Estimates, from a fitted model

For each compound: ML-estimated characteristic Debye temperature [K]; ML-estimated mean atomic volume [Å³]; ML-estimated shear modulus [gigapascals]; ML-estimated total thermal conductivity [W/(m K)]
Cr1 Pt3 S6 256 18.13 34.4 7.5
F3 P1 160 17.53 3.73 1.72
Pd1 Rh2 (Fd-3m, No. 227) 416 14.13 106 99
SrIn5Pt2 (Immm) 208 22.7 32.2 29.6
TiV2O 485 11.90 82 13.6
Ag3 Co2 Ge3 Si1 Tm3 306 17.44 59 6.0
La0.9Br0.1 (P63/mmc, No. 194) 153 36.2 16.2 7.3
Cu4 Ge4 Lu3 333 16.83 63 25.5
Cu1 K6 Se8 178 31.0 8.9 0.66
I1 Y2 (Pnma, No. 62) 197 30.6 21.7 2.54
O4 Pt1 Si1 455 11.20 73 18.7
Cr1 Mo1 Nb2 352 15.95 63 75
YRe2PbC 240 17.53 61 12.7
Ag4 Co1 Lu1 221 17.53 35.2 30.9
Au2 Si2 Y1 282 18.05 49.5 29.2
As2 Be2 Mn1 O2 Sr2 315 16.43 48.7 3.35
NbReGe 317 15.59 103 7.8
ZnS1.25In0.03Sb0.97 242 23.6 21.7 1.74
La0.784Sc0.196As0.81Te1.21 242 27.9 33.8 1.01
Ag1 Ba1 N1 210 22.7 24.2 1.97
Ce2 Ga9 Ru5 317 16.48 62 8.8
S41 W8 179 23.0 10.7 3.52
Er6 Mn1 Pb2 194 27.0 32.0 1.30
Ag4 Ho3 In4 226 22.1 34.6 21.1